Machine-learning estimates, not calculations

## SnSb<sub>2</sub>Te<sub>4</sub> (0001)/SrMg<sub>2</sub>As<sub>2</sub> (0001) interface
ML-predicted r²SCAN+rVV10 results
W<sub>sep</sub>: 0.6 J/m²

## TaIr<sub>3</sub> (111)/TiIr<sub>3</sub> (111) interface
ML-predicted r²SCAN+rVV10 results
W<sub>sep</sub>: 6.5 J/m²

## PbF<sub>2</sub> (110)/SiO<sub>2</sub> (100) [I-42d] interface
ML-predicted r²SCAN+rVV10 results
W<sub>sep</sub>: 1.9 J/m²

## V<sub>8</sub>N (100)/ThSe (100) interface
ML-predicted r²SCAN+rVV10 results
W<sub>sep</sub>: 2.5 J/m²